Estimated by a model fitted to DFT

## beta-Si3N4 [No. 176], nearest-neighbor C_N–P_N pair
surrogate HSE results
remark: shallow levels aren't counted
(1+/2+) charge transition level above the VBM: 0.52 eV

## hexagonal La2O3 [No. 164], nearest-neighbor S_O–O_i pair
ML-estimated HSE results
association energy (energy cost of separating the pair) for (S_O-O_i)•••••• formed from S_O•••••• + O_i×: 2.28 eV

## Si-I, nearest-neighbor Al_Si–Pd_Si pair
surrogate HSE results
remark: shallow levels aren't counted
(0/1+) charge transition level below the CBM: 0.76 eV

## wurtzite GaN [No. 186], Y_i diffusion, q=+3
surrogate r²SCAN results
migration barrier: 1.61 eV

## α-quartz SiO2, nearest-neighbor Be_Si–Hf_Si pair
estimated HSE results
remark: shallow levels aren't counted
(2−/1−) charge transition level below the CBM: 4.43 eV

## alpha-SnO, nearest-neighbor Be_Sn–Vac_O pair
ML-HSE results
remark: shallow levels aren't counted
(0/1+) charge transition level below the CBM: 0.44 eV

## β-SiC, nearest-neighbor Al_Si–Be_Si pair
estimated HSE results
association energy (energy cost of separating the pair) for EF at the VBM: 0.19 eV

## quartz-type GeO2, nearest-neighbor Ga_Ge–Na_i pair
surrogate HSE results
association energy (energy cost of separating the pair) for (Ga_Ge-Na_i)• formed from Ga_Ge× + Na_i•: 0.39 eV

## rutile SnO2, nearest-neighbor C_O–Nb_Sn pair
ML-predicted HSE results
association energy (energy cost of separating the pair) for (C_O-Nb_Sn)′ formed from C_O′ + Nb_Sn• + e⁻: 0.64 eV

## HfSiO4 [I41/amd], N migration by the interstitial mechanism, zircon-type, charge -1
ML-HSE results
migration barrier: 1.42 eV

## InGaZnO4 [P2/m], Al on Ga's site next to Mg on In's site, an ordered alloy
ML-estimated HSE results
association energy (energy cost of separating the pair) for (Al_Ga-Mg_In)• formed from Al_Ga× + Mg_In•: 0.03 eV

## LaAlO3 [R-3c], Cu migration by the interstitial mechanism, rhombohedral, charge 0
ML-estimated r²SCAN results
migration barrier: 1.27 eV